Estimates, from a fitted model

Table. ML-estimated Debye temperature [K].
Ca0.31Sr0.69Pd3P 231
Nd24BO39 366
CaAl 373
SiPPt 427
Co19Cr19Cd9Ir19Ni34 364
Sc2Mo 311
Au5BIn 145
ZrPd2Ge 225
ScFe6Sn6 356
Hf0.98Zr0.02N0.97O0.01 431
Cd0.46Mg0.04Sb2.25Ag0.25S4 208
Sr3BS7 264
CoPt2 298
Cs0.3Li0.7F 312
In3GdO6 397
Ta2P 351
TbTiNbNi 250
Au0.98Ge0.02 155
SrAgO 273
LiGe3 320
Au0.5Ge0.5Te2 170
RhCuP 305
LaNi9Ge4 343
YPd2As2 264